Estimates, from a fitted model

# ML-estimated modulus of rigidity [GPa]; ML-estimated thermal conductivity [W m⁻¹ K⁻¹]
Ta₂AlN (tantalum aluminum nitride) | 112 25
Pd0.7Cu0.3 | 48.9 80
PrZnGe | 52 10
Zr₄Ge₆Co₇ | 100 5.7
Mn3Al2(GeTe4)3 | 15.8 1.0
Co₃Ge (cobalt germanide) | 67 25
Ca₀.₉₂Ni₄Sb₅.₄₈Sn₆.₅₂ | 42.2 17
Eu2MgN2 (P63/mmc) | 48.5 3.1
Sr3Ni4AgAs5 | 33.8 14
Mo-Y-V compound MoYV (Im3̄m) | 34.9 13
SmSc₀.₉₈Mg₀.₀₂O₃ (samarium scandium magnesium oxide) | 88 2.8
NaMnO₄ (sodium manganese oxide) (Cmcm) | 12.1 2.9
YbNi₁₂B₆ (ytterbium nickel boride) | 96 22
Co5B2 | 98 20
Mn₂Si (manganese silicide) | 96 9
RbGdGa7 | 28.2 14
Co₂VO₄ (cobalt vanadium oxide) | 50 3.5
Ta0.94Hf0.06C | 220 42
Sc6N5 | 123 31
ZrNF | 84 6.5
Sn₂IrO (tin iridium oxide) | 44.9 16
Ti₂PdC (titanium palladium carbide) | 72 20
K₃Ge₂N₅O₁₀ | 14.5 1.8
Fe₀.₉₂₄₁Zn₀.₀₁₈₉O (iron zinc oxide) | 51 5.5
Ta₄Ni₂N₀.₆C₀.₄ | 112 7.5
SiSe₂O₆ | 32.6 4.8
LiRbSeO₄ | 14.1 1.4
Mn(PrF4)F | 33.5 1.5
Te₀.₄Ir₀.₆N₀.₉₇O₀.₂₃ (Fm3̄m) | 55 8